Calculated results with some random noise added

## 4H-SiC (P63mc), Al on Si's site next to interstitial H
approximate hybrid DFT (HSE06) results
binding energy (positive if they attract) (Al_Si(-1) + H_i(-1) → Al_Si–H_i(-2)): -0.35 eV

## hexagonal gallium mononitride, (P<sub>N</sub>–In<sub>Ga</sub>) defect complex
approximate hybrid DFT (HSE06) results
binding energy (positive if they attract) (In_Ga(0) + P_N(0) → In_Ga–P_N(0)): 0.54 eV

## c-diindium trioxide, (Zr<sub>In</sub>–W<sub>In</sub>) defect complex
approximate hybrid DFT (HSE06) results
binding energy (positive if they attract) (W_In(+3) + Zr_In(+1) → W_In–Zr_In(+4)): -0.58 eV

## β-gallium sesquioxide, (N<sub>O</sub>–Ge<sub>Ga</sub>) defect complex
approximate hybrid DFT (HSE06) results
binding energy (positive if they attract) (Ge_Ga(+1) + N_O(+1) → Ge_Ga–N_O(+2)): -0.72 eV

## diamond cubic elemental silicon (Fd-3m, cubic), (Sn<sub>Si</sub>–S<sub>Si</sub>) defect complex
approximate hybrid DFT (HSE06) results
transition level below conduction band (+1/0): 0.25 eV

## ordered Hf<sub>0.5</sub>Zr<sub>0.5</sub>O<sub>2</sub> (Pc, monoclinic), (Y<sub>Zr</sub>–Y<sub>Hf</sub>) defect complex, compositionally ordered alloy
approximate hybrid DFT (HSE06) results
binding energy (positive if they attract) (between neutral defects): 0.03 eV

## ZnSe (F-43m), Al migration by the vacancy mechanism, zinc-blende, on Zn's site, paired with a vacancy of Zn, charge -1
approximate DFT (r2SCAN) results
migration barrier (in all three dimensions): 1.72 eV

## hexagonal lanthanum sesquioxide (P-3m1, trigonal), Si<sub>i</sub> migration, q = 0
approximate DFT (r2SCAN) results
migration barrier (within the (0 0 1) plane): 1.31 eV

## HfO2 (Pca21), La on Hf's site next to Sc on Hf's site
approximate hybrid DFT (HSE06) results
remark: the host may rearrange around La_Hf–Sc_Hf(+1); the host may rearrange around La_Hf(+1)
binding energy (positive if they attract) (La_Hf(+1) + Sc_Hf(0) → La_Hf–Sc_Hf(+1)): 1.02 eV

## α-Al2O3 (R-3c), C on O's site next to Y on Al's site
approximate hybrid DFT (HSE06) results
transition level above valence band (0/-1): 4.21 eV

## m-zirconium(IV) oxide, (Si<sub>Zr</sub>–La<sub>Zr</sub>) defect complex
approximate hybrid DFT (HSE06) results
remark: the host may rearrange around La_Zr–Si_Zr(+1)
binding energy (positive if they attract) (La_Zr(0) + Si_Zr(+1) → La_Zr–Si_Zr(+1)): 0.99 eV

## cubic aluminium arsenide, (H<sub>i</sub>–V<sub>Al</sub>) defect complex
approximate hybrid DFT (HSE06) results
remark: v_Al–H_i can rearrange into a lower defect
transition level below conduction band (+1/0): 1.92 eV

## NiSi (Pnma), Pt migration by the vacancy mechanism, orthorhombic, on Ni's site, paired with a vacancy of Ni
approximate DFT (r2SCAN) results
migration barrier (along [0 1 0]): 2.64 eV

## ZrSiO4 (I41/amd), Cl migration by the vacancy mechanism, zircon-type, on O's site, paired with a vacancy of O, charge +1
approximate DFT (r2SCAN) results
remark: At the highest saddle the closed shell isn't the lowest electronic state
migration barrier (in all three dimensions): 4.07 eV

## rutile titanium(IV) oxide (P4<sub>2</sub>/mnm, tetragonal), Br<sub>i</sub> migration, q = +1
approximate hybrid DFT (HSE06) results
migration barrier (in all three dimensions): 1.29 eV

## cubic yttrium sesquioxide (Ia-3, cubic), (V<sub>O</sub>–N<sub>O</sub>) defect complex
approximate hybrid DFT (HSE06) results
binding energy (positive if they attract) (N_O(-1) + v_O(-1) → N_O–v_O(-2)): -0.15 eV

## bixbyite scandium sesquioxide (Ia-3, cubic), Al<sub>i</sub> migration, q = +3
approximate DFT (r2SCAN) results
migration barrier (in all three dimensions): 1.78 eV